Within ML-DD-RSH-CAM, a La substitutional on Sr in Sr4RhTaO8 in Cmmm (remark: further charges may be stable) is found to have a (1-/0) level relative to the valence band maximum of 4.15 eV.
Within ML-DFT (r2SCAN), a crystalline OsPt gate on a-Al2O3 (remark: a learned potential made the glass) is found to have an unrelaxed work of separation of 1.36 J/m².
The (0001) facet of CaAlGe3 in R3m was studied in ML-r2SCAN+rVV10, where its workfunction equals 4.20 eV.
Within ML-r2SCAN with hybrid band edges, amorphous P0.6Hf0.4O2.3 on GaAs (remark: a learned potential made the glass; this method failed a lab check) is found to have a conduction band offset (CBO, P0.6Hf0.4O2.3 relative to GaAs) of 3.39 eV.
Within ML-hybrid DFT (HSE06), Cr2(PO4)Br in P21/c is found to have a predicted energy band gap of 3.63 eV.
Within ML-r2SCAN+rVV10 with HSE06 band edges, P-6m2 InSe(0001) on P-6c2 BaTiSi3O9(11-20) is found to have a valence band lineup (InSe measured from BaTiSi3O9) of 3.29 eV.
Within ML-hybrid DFT (HSE06), TlTcF6 in R-3 is found to have a predicted energy band gap of 2.00 eV.
Zn3MnO4 in Pmn21 was studied in ML-hybrid DFT (HSE06), where its optical permittivity ε_opt equals 3.84.